Predictions of a model fitted to DFT for possibly hypothetical materials (not calculations):

When a PtGe2/Si(100) stack is calculated with ML-r²SCAN, the interface energy is 0.5 J/m².

We ran ML-r²SCAN+rVV10 with HSE06 band edges on 1L-MoSSe (Se side down)/Au(111) (remark: this method failed a lab check) and found that its n-SBH is 0.9 eV.

When amorphous Hf0.22Se0.68S0.1 is calculated with ML-r²SCAN+rVV10 (remark: a learned potential made the glass), the Young's modulus E is 29 GPa.

We ran ML-r²SCAN on LiInI4 [P21/c] and found that its ε∞ (r2SCAN) is 4.1.

When Ba2As6O11(001) surface [P1, triclinic] is calculated with ML-r²SCAN, the VBM depth below vacuum is 5.6 eV.

We ran ML-r²SCAN on Ti3Mg3AuAl2 [P-62m, hexagonal] and found that its shear modulus G is 52 GPa.

When amorphous Si60Y22Al13La5 oxynitride with 21% N is calculated with an ML model of a learned potential, the mass density is 3.5 g/cc.

We ran ML-r²SCAN+rVV10 on RbCu3In6SnTe13 [R3] and found that its ΔEf is -0.4 eV atom⁻¹.

We ran ML-r²SCAN+rVV10 on Be6AsP3 [P-3m1] and found that its bulk modulus B0 is 92 GPa.

We ran ML-r²SCAN on Mg8GeSi3O16 [C2, monoclinic] and found that its bulk modulus B0 is 152 GPa.

We ran ML-r²SCAN on the (100) surface of Te2CrGa [Fm-3m] and found that its electron work function is 4.6 eV.

We ran ML-r²SCAN+rVV10 on the Pd2B(101)/hexagonal CdS(10-10) interface (remark: this method failed a lab check) and found that its interface separation energy is 1.2 J/m².